Surrogate-model predictions

According to estimated r2SCAN+rVV10, a KO(110) [Cmce]/KH(100) [Fm-3m] junction has an ideal work of separation (W_sep) of 0.38 J/m². According to estimated r2SCAN+rVV10, Pm-3m Cu3Au(100) on P-4m2 Si3Ge(112) [diamond structure (110)] (remark: this method failed a lab check: work of separation) has an ideal work of separation (W_sep) of 2.78 J/m². At the estimated r2SCAN+rVV10 level, a Sr2ZnN2(001) [I4/mmm]/AuI(001) [P4_2/ncm] junction shows an ideal work of separation (W_sep) of 0.4 J/m². At the estimated r2SCAN+rVV10 level, a VRh3(111) [Pm-3m]/InSb(111)A [F-43m] junction (remark: this method failed a lab check: work of separation) shows an ideal work of separation (W_sep) of 2.64 J/m².